## amorphous Hf0.62Ge0.38O0.86N0.76
ML-r2SCAN results
remark: a learned potential made the glass
ε(0): 18.8

## amorphous GeO2/B2O3-doped SiO2 (12.8 mol% GeO2 and 7 mol% B2O3)
ML-r2SCAN results
remark: a learned potential made the glass
ε(0): 3.89

## amorphous Lu2O3-Ta2O5-HfO2 (32.2 mol% Ta2O5 and 26.1 mol% HfO2, balance Lu2O3)
ML-r2SCAN results
remark: a learned potential made the glass
ε(0): 17.2

## amorphous B2O3-Ta2O5 (35 mol% Ta2O5, balance B2O3)
ML-r2SCAN results
remark: a learned potential made the glass
ε(0): 8.6

## amorphous Se61S31C8
ML-r2SCAN results
remark: a learned potential made the glass
ε(0): 6.43

## amorphous Si53Ge24Zn23 oxide
ML-r2SCAN results
remark: a learned potential made the glass
ε(0): 5.76

## amorphous SiO2-CaO-Na2O-Y2O3 (14.8 mol% CaO, 6.8 mol% Na2O and 6.8 mol% Y2O3, balance SiO2)
ML-r2SCAN results
remark: a learned potential made the glass
ε(0): 7.05

## amorphous Al0.77B0.23O0.93N0.38
ML-r2SCAN results
remark: a learned potential made the glass
ε(0): 8.1

## amorphous Si0.6K0.4O0.67N0.49
ML-r2SCAN results
remark: a learned potential made the glass
ε(0): 7.6

## amorphous Ga40N30Si21Y9 (2.286 g/cc)
ML-r2SCAN results
remark: a learned potential made the glass
ε(0): 15.0

## amorphous GeO2/SiO2-doped Ta2O5 (7.4 mol% GeO2 and 7.4 mol% SiO2)
ML-r2SCAN results
remark: a learned potential made the glass
ε(0): 17.5

## amorphous B0.87Ba0.13O0.64N0.53
ML-r2SCAN results
remark: a learned potential made the glass
ε(0): 6.41

## amorphous HfO2-SiO2-Sc2O3 (27.8 mol% SiO2 and 3.1 mol% Sc2O3, balance HfO2)
ML-r2SCAN results
remark: a learned potential made the glass
ε(0): 13.7

## amorphous PbO/WO3-doped ZnO (16 mol% PbO and 8 mol% WO3)
ML-r2SCAN results
remark: a learned potential made the glass
ε(0): 16.4

## amorphous Si0.88W0.12O0.85N0.85
ML-r2SCAN results
remark: a learned potential made the glass
ε(0): 7.30

## amorphous Ta2O5-PbO-TiO2 (38.9 mol% Ta2O5 and 20.8 mol% TiO2, balance PbO)
ML-r2SCAN results
remark: a learned potential made the glass
ε(0): 21.7

## amorphous Si0.57Sn0.43O2
ML-r2SCAN results
remark: a learned potential made the glass
ε(0): 7.24

## amorphous In2O3-SnO2-SiO2 (33.6 mol% SnO2 and 26.6 mol% SiO2, balance In2O3)
ML-r2SCAN results
remark: a learned potential made the glass
ε(0): 13.4

## amorphous P49Hf43Sc8 oxynitride with 50% N
ML-r2SCAN results
remark: a learned potential made the glass
ε(0): 13.9

## amorphous Ga0.54Y0.46O0.91N0.39
ML-r2SCAN results
remark: a learned potential made the glass
ε(0): 16.6

## amorphous Te48Se27Ge22Si3
ML-r2SCAN results
remark: a learned potential made the glass
ε(0): 16.5

## amorphous Ge21P9Se49Te21
ML-r2SCAN results
remark: a learned potential made the glass
ε(0): 11.6

## amorphous Se57As43
ML-r2SCAN results
remark: a learned potential made the glass
ε(0): 11.3

## amorphous Si68Al25Ta7 oxynitride with 45% N
ML-r2SCAN results
remark: a learned potential made the glass
ε(0): 7.8